A fitted model's guesses for real and hypothetical materials (not simulated directly)

When the (001) surface of TlGa(NH2)F3 (P212121) is calculated with ML-r2SCAN, the ionization potential is 6.24 eV.
We ran ML-r2SCAN+rVV10 on the ordered MgSn<sub>0.5</sub>Si<sub>0.5</sub>N<sub>2</sub> (001) surface (Pc, #7) and found that its ionization potential is 4.88 eV.
When the LiAl<sub>2</sub>VN<sub>4</sub> (101) surface (I-42m, #121) is calculated with ML-r2SCAN, the ionization potential is 4.90 eV.
We ran ML-r2SCAN+rVV10 on the RbOHfN (100) surface (Pbcm, #57) and found that its ionization potential is 2.27 eV.
When the (118) surface of Cs2KPaF8 (I-4m2) is calculated with ML-r2SCAN, the ionization potential is 7.75 eV.
When the GdVSe<sub>2</sub>O<sub>8</sub> (100) surface (P2<sub>1</sub>/c, #14) is calculated with ML-r2SCAN+rVV10, the ionization potential is 7.59 eV.
We ran ML-r2SCAN+U on the MnAl<sub>2</sub>O<sub>4</sub> (100) surface (Fd-3m, #227) and found that its ionization potential is 4.96 eV.
We ran ML-r2SCAN+D4 on the ordered GeTe<sub>0.875</sub>S<sub>0.125</sub> (001) surface (P-1, #2) and found that its ionization potential is 4.69 eV.
We ran ML-r2SCAN+U on the (011) surface of La4SiSbI3O21 (P-1) and found that its ionization potential is 6.93 eV.
We ran ML-r2SCAN+rVV10 on the (001) surface of CdO (Pnma) and found that its ionization potential is 5.34 eV.
We ran ML-r2SCAN on the Ba<sub>2</sub>CrO<sub>4</sub> (210) surface (Pnma, #62) and found that its ionization potential is 3.04 eV.
When the LiCuO<sub>2</sub> (10-1) surface (C2/m, #12) is calculated with ML-r2SCAN, the ionization potential is 6.32 eV.